Rough figures, taken from calculations and perturbed at random

monoclinic HfO2 in P21/c, Ca on Hf's site next to interstitial F | approximate HSE06 (remark: Ca_Hf–F_i can rearrange into a lower defect; F_i can rearrange into a lower defect) | binding energy (positive if they attract) (Ca_Hf(-2) + F_i(-1) → Ca_Hf–F_i(-3)) 0.16 eV